ZnSe1−xTex (x = 0.3125)/Si1−xGex (x = 0.90625), (110) orientation, at the in-plane lattice constant of In0.25Ga0.75As was studied in ML-HSE06 + spin-orbit coupling (remark: this method failed a lab check), where its valence band step from the second layer to the first layer equals -1.1 eV.
amorphous 56.2Sc2O3–43.8ZrO2 (mol%) was studied in ML-r2SCAN+rVV10 (remark: a learned potential made the glass), where its E equals 141 GPa.
monolayer ZrSe2 on CoSi2(110) was studied in ML-r2SCAN+rVV10 with HSE06 band edges (remark: this method failed a lab check), where its electron injection barrier equals 0.3 eV.
Within ML-r2SCAN+rVV10, a (0001) slab of rhombohedral Bi2SeO2 [No. 166] (from the bulk band edges) is found to have an IP of 5.7 eV.
A (21-32) slab of hexagonal Hf5Sm3 [No. 193] was studied in ML-r2SCAN meta-GGA, where its electron work function equals 3.3 eV.
1L-arsenene on a Cu(100) electrode was studied in ML-r2SCAN+rVV10, where its Wad (unrelaxed) equals 1.2 J m⁻².
A (11-22) slab of hexagonal Fe3O [No. 182] was studied in ML-r2SCAN meta-GGA, where its electron work function equals 4.1 eV.
Within ML-PBE0, Al2Si2Se5O2 [P-1] is found to have a total (electronic + ionic) dielectric constant of 6.2.
Within ML-r2SCAN with HSE06 band edges, a Si antisite on the Ba site (SiBa) in monoclinic BaSiO3 (barium metasilicate) [No. 15] (remark: further charges may be stable) is found to have a transition level ε(0/+) measured from the VBM of 3.6 eV.
Within ML-r2SCAN meta-GGA, orthorhombic La2Cu2O5 [No. 55] is found to have a formation enthalpy of -2.4 eV/atom.
Within ML-r2SCAN with HSE06 band edges, a film of Os on AlGaN2(000-1) (remark: this method failed a lab check) is found to have an electron injection barrier of 2.0 eV.
A (0001) slab of rhombohedral Ba2Mg(BO3)2 [No. 166] (from the bulk band edges) was studied in ML-HSE06 hybrid DFT, where its IP equals 4.5 eV.
Within ML-HSE06, on the structure from r2SCAN+U, FeCrO4 [P-421m] is found to have a clamped-ion dielectric permittivity ε(∞) of 9.
amorphous Al61N39 (2.300 g/cc) was studied in ML-r2SCAN+rVV10 (remark: a learned potential made the glass), where its E_form equals -1.1 eV/atom.
Within ML-r2SCAN+rVV10, amorphous As29Ti12Se59 (remark: a learned potential made the glass) is found to have an E_form of -0.3 eV/atom.
Within ML-r2SCAN meta-GGA, a (101) slab of orthorhombic La2Ni2Hg [No. 65] is found to have an OOH adsorption energy (r2SCAN) of 1.7 eV.